## Cr3Sb2As3O12 (P-1)
ML-r2SCAN+U results
G-modulus: 28.4 GPa